Estimated by a model fitted to DFT

Calculations on Pm-3m ScRh3(111) on Pm-3m LaSn3(110) with ML-r2SCAN+rVV10 yield a work of separation per unit area of 2.81 J/m².
Calculations on the CuZn(110)–α-cristobalite-structured SiO2(111) interface with ML-r2SCAN+rVV10 (remark: this method failed a lab check: a work of adhesion's change between two substrates) yield an interface separation energy of 0.58 J/m².
With ML-r2SCAN+rVV10, we obtain for Pm-3m Sc3InN(111) deposited on Fd-3m MgAl2O4(111) (remark: this method failed a lab check: work of separation) a work of separation per unit area of 3 J/m².
With ML-r2SCAN+rVV10, we obtain for P2_1/c ZnAs2(100) deposited on Pnma SrH2(100) a work of separation per unit area of 0.88 J/m².
Calculations on P6_3/mmc Mg(10-11) deposited on P-6m2 TaN(10-11) with ML-r2SCAN+rVV10 yield a work of separation per unit area of 2.44 J/m².
With ML-r2SCAN+rVV10, we obtain for R-3m MoB2(10-11) on Pbcn Mo2C(101) a work of separation per unit area of 5.07 J/m².
With ML-r2SCAN+rVV10, we obtain for P2_1/m TaS3(10-2) deposited on P-6m2 NbN(10-12) a work of separation per unit area of 2.31 J/m².
Calculations on P4/mbm YB4(100) deposited on P6_3/mmc Ho(10-10) with ML-r2SCAN+rVV10 yield a work of separation per unit area of 2.98 J/m².
Calculations on Pmmn Cu3Sn(001) on Pnnm RuAs2(010) with ML-r2SCAN+rVV10 (remark: this method failed a lab check: work of separation) yield a work of separation per unit area of 1.87 J/m².
Calculations on Pnma Ir2Si(100) deposited on P4/nmm CaHCl(001) with ML-r2SCAN+rVV10 (remark: this method failed a lab check: work of separation) yield a work of separation per unit area of 0.6 J/m².
With ML-r2SCAN+rVV10, we obtain for Pnma PtGe(011) deposited on P-3m1 Zr5Te6(10-10) a work of separation per unit area of 1.15 J/m².
With ML-r2SCAN+rVV10, we obtain for Fm-3m Al(111) deposited on P6/mmm YbSi2(10-11) a work of separation per unit area of 1.44 J/m².
Calculations on Fm-3m YH2(111) deposited on Cmcm Fe3Al2Si4(001) with ML-r2SCAN+rVV10 yield a work of separation per unit area of 2.31 J/m².
Calculations on Pm-3m ScRh3(111) deposited on C2/m Y2Si2O7(110) with ML-r2SCAN+rVV10 (remark: this method failed a lab check: work of separation) yield a work of separation per unit area of 1.45 J/m².
With ML-r2SCAN+rVV10, we obtain for P-3m1 PtS2(0001) deposited on R3m GeTe(11-20) a work of separation per unit area of 0.34 J/m².
With ML-r2SCAN+rVV10, we obtain for Fm-3m LaSe(100) deposited on P6_3/mmc Lu(10-10) a work of separation per unit area of 1.46 J/m².
Calculations on P-6m2 WC(11-20) deposited on P4/mmm TiAlN2(110) [rock salt (100)] with ML-r2SCAN+rVV10 yield a work of separation per unit area of 2.53 J/m².
With ML-r2SCAN+rVV10, we obtain for R-3m MgAl2Se4(0001) deposited on R3c Ag3AsS3(11-20) a work of separation per unit area of 0.25 J/m².
Calculations on I4/mcm Mo5Si3(100) on Fm-3m TbN(100) with ML-r2SCAN+rVV10 (remark: this method failed a lab check: work of separation) yield a work of separation per unit area of 2.78 J/m².
Calculations on I-42m V3S(110) on P4/mcc NbTe4(110) with ML-r2SCAN+rVV10 yield a work of separation per unit area of 1.22 J/m².
Calculations on P63/mmc Tb(10-10) on Fm-3m NiSi2(110) with ML-r2SCAN+rVV10 yield a work of separation per unit area of 3.48 J/m².
With ML-r2SCAN+rVV10, we obtain for Pm-3m NbIr3(100) deposited on Im-3m Mo(100) a work of separation per unit area of 5.48 J/m².
Calculations on Fm-3m Cu(110) on P63/m Nb3Se4(11-20) with ML-r2SCAN+rVV10 yield a work of separation per unit area of 1.26 J/m².
Calculations on I4/m Ti5Te4(100) deposited on P6_3/mmc Tl(10-11) with ML-r2SCAN+rVV10 yield a work of separation per unit area of 0.54 J/m².
Calculations on the Ga(010)–PdCoO2(01−12) interface with ML-r2SCAN+rVV10 (remark: this method has passed no lab check, and failed one on pairs that react) yield an interface separation energy of 2.19 J/m².
With ML-r2SCAN+rVV10, we obtain for Fm-3m ThN(111) deposited on P6_3/mmc GaS(0001) (remark: this method failed a lab check: work of separation) a work of separation per unit area of 1.73 J/m².
Calculations on Cmcm Sr3Sn2O7(100) deposited on Pmc2_1 InGaN2(100) [wurtzite (11-20)] with ML-r2SCAN+rVV10 yield a work of separation per unit area of 2.15 J/m².
Calculations on the Tl(0001)–La2SiO5(100) interface with ML-r2SCAN+rVV10 (remark: this method failed a lab check: a work of adhesion's change between two substrates) yield an interface separation energy of 0.59 J/m².
Calculations on P63/mmc Ti(10-11) on C2/m Ni3Sn4(100) with ML-r2SCAN+rVV10 yield a work of separation per unit area of 3.91 J/m².
Calculations on P2_1/c MoO2(10-1) deposited on C2/m AlNbO4(20-1) with ML-r2SCAN+rVV10 (remark: this method failed a lab check: work of separation) yield a work of separation per unit area of 0.84 J/m².
With ML-r2SCAN+rVV10, we obtain for Cmcm CaTi2O4(021) deposited on Pnma IrGe(001) a work of separation per unit area of 3.01 J/m².
With ML-r2SCAN+rVV10, we obtain for P-62m TaN(10-10) deposited on P-4m2 AlInP2(112) [zincblende (110)] (remark: this method failed a lab check: work of separation) a work of separation per unit area of 2.12 J/m².